Approximate values: calculated results with some random noise added.

What does approximate r²SCAN give for the binding energy of the complex (> 0 is attractive) for As_Si⁺ + C_Si⁰ -> (As_Si-C_Si)⁺ of C_Si-As_Si in quartz (O2Si) (P3221)? about 0.31 eV.
Turning to H_i-Cl_Se in 2H-Se2W, the approximate HSE06 binding energy of the complex (> 0 is attractive) for neutral defects amounts to about 1.07 eV.
According to approximate r²SCAN+rVV10 with HSE06 band edges, the CBM of ZrS3 relative to GeH for a ZrS3/GeH heterobilayer (remark: unreliable, as it has next to no gap) equals -1.47 eV.
When a PrBr3 (11-20) (P63/m)/YNiSb (100) (F-43m) junction (remark: 4f levels left out) is treated with approximate r²SCAN+rVV10 with HSE06 band edges, the VBM of PrBr3 relative to YNiSb is -3.13 eV.
The n-type SBH that approximate r²SCAN with HSE06 band edges assigns to Bi on InAlAs2(110) (remark: this method failed a lab check: a barrier's change between two contacts on one III–V crystal; this method failed a lab check: a barrier's change between two nitrides or other such compounds on Si or Ge) is 0.4 eV.
For the Pt7Cu/4H-SiC (0001) interface (remark: this method failed its lab check), the p-type SBH expected from approximate r²SCAN with HSE06 band edges is 1.04 eV.
Estimated solute energy relative to the main interface site (Ge site, second atomic layer on the Ge side) for Pb in place of Ge or Si at the interface of Ge on Si0.25Ge0.75(001) (1.59×10¹⁴ per cm²) (remark: the alloy is an ordered stand-in) (approximate r²SCAN): about 0.0 eV.
For the energy of segregation to the interface from within InP for tin substituted for aluminum or indium at the interface between In0.5Al0.5As and the InP(001) substrate (1.43×10¹⁴ atoms/cm²), the approximate HSE06 value is about -0.11 eV.
With approximate HSE06, the binding energy of the complex (> 0 is attractive) for p-type limit, EF = Ev for N on As's site next to interstitial H in zinc-blende GaAs (F-43m) is 1.27 eV.
In approximate HSE06, the charge-state transition level (-/2-) under the CBM associated with Va_Ge-P_Si in zinc-blende Si0.5Ge0.5 (compositionally ordered alloy) (remark: P_Si–v_Ge(-1) can rearrange into a lower defect; P_Si–v_Ge(-2) can rearrange into a lower defect) is -0.1 eV.
We consider Mg on Ti's site next to interstitial H in anatase TiO2 (I41/amd), for which the approximate r²SCAN binding energy of the complex (> 0 is attractive) for Mg_Ti²⁻ + H_i⁺ -> (Mg_Ti-H_i)⁻ is 0.40 eV.
Using approximate r²SCAN, we find that the minimum computed energy of the pair at 5.67 Å relative to the pair at its shortest separation (total charge 0) for B_Ga-B_Ga in AsGa is about -0.09 eV.
For Ti-vacancy-assisted migration of Ti-site In in rutile O2Ti (5- charge state) (remark: The guest and the vacancy have formal charges of one sign, so they may repel, and be kept together only by the definition), the approximate HSE06 maximum E_saddle among steps that move the dopant is about 1.38 eV.
As for Ga-doped Ru at 800 K, the GB segregation energy at the energetically preferred site with approximate r²SCAN comes out at -0.7 eV.
The approximate r²SCAN (Ansatz, on a learned potential's structure, mesh ang: 31.5) number for the segregation energy per point defect of the O-doped Cu Σ17(410) grain boundary (spacious substitutional site) is about -0.87 eV.
